The following values are all machine-learning estimates of the named functional's results, rather than calculations or measurements. Some random noise has been added.

If ML-estimated DFT (r2SCAN) is used for Ir(111)/Pt-ended PtCoO2(0001) with 6.3e14 hydrogen atoms per square centimetre between film and substrate (remark: not checked against measurements), the resulting work of separation after relaxation is 3.1 J/m2.
Applied to a layer of Au(001) on a substrate of MgO(001) with 5.1 boron atoms per square nanometre sandwiched between them (remark: not checked against measurements), ML-estimated DFT (r2SCAN) gives the relaxed adhesion energy (work per area to split the interface, minimized over which surface keeps the impurity) as 0.8 J/m2.
The ML-estimated DFT (r2SCAN) prediction for the film-substrate work of separation (including relaxation, with the impurity remaining on the surface where it is more stable) of Be(0001) bonded to MgF2(101) with 1/4 ML of chlorine in between (remark: not checked against measurements) is 0.1 J/m2.
Using ML-estimated r2SCAN+rVV10, we find that the relaxed separation work for the Ru(0001)/β-silicon nitride-type Si3N4(10-10) interface after the addition of 0.79 ML of carbon (remark: this method failed its lab check) is about 2.92 J/m2.
The entry for Sn(100) on NbO(110) with 4.7e14 zirconium atoms per square centimetre trapped beneath the film (remark: this method has passed no lab check, and failed one on pairs that react) records the ML-estimated r2SCAN+rVV10 relaxed work of separation (cost per unit area of detaching the film, with the impurity on the more favourable face) as about 3.1 J/m2.
Question: For K(110) deposited over zirconium at 4.00 monolayer coverage on LaB6(111) (remark: this method has passed no lab check, and failed one on pairs that react), what is the separation energy per unit area (after relaxation, impurity kept on the side that minimizes the energy) in ML-estimated r2SCAN+rVV10? Answer: about 0.8 J/m2.
What does ML-estimated DFT (r2SCAN) give for the work of separation (relaxed, with the impurity staying on whichever surface gives the lower energy) of an interface holding a sheet density of 9.7e14 fluorine atoms per cm² between Pt(111) and La-ended La2SiO5(010) (remark: not checked against measurements)? 0.4 J/m2.
ML-estimated r2SCAN+rVV10 | an interface holding 9.8 atoms/nm² of aluminum between Pd(001) and B-ended Mo2B(001) (remark: this method has passed no lab check, and failed one on pairs that react) | work of separation after relaxation | 3.7 J/m2
Going by ML-estimated DFT (r2SCAN), the work of separation for a film of Pt(111) on InTaO4(-111) with a sheet density of 4.9e14 hydrogen atoms per cm² at the interface (remark: not checked against measurements) should be about 0.6 J/m2.
ML-estimated r2SCAN+rVV10 puts the relaxed film-substrate work of separation for the Sn(100)-on-LiTaO3(10-10) interface carrying 4.3e14 atoms/cm² of hydrogen (remark: this method failed a lab check: a work of adhesion's change between two substrates) at 0.5 J/m2.
Next is an interface holding chlorine impurities at 3.7e14 cm⁻² between Cr(110) and La2O3(0001) (remark: this method failed a lab check: a work of adhesion's change between two substrates), where ML-estimated r2SCAN+rVV10 puts the relaxed separation work at about 1.0 J/m2.
Using ML-estimated DFT (r2SCAN), we find that the relaxed work of separation (cost per unit area of detaching the film, with the impurity on the more favourable face) for the W(110)/LaPO4(010) junction incorporating 4.6e14 chlorine atoms per square centimetre (remark: not checked against measurements) is 0.1 J/m2.
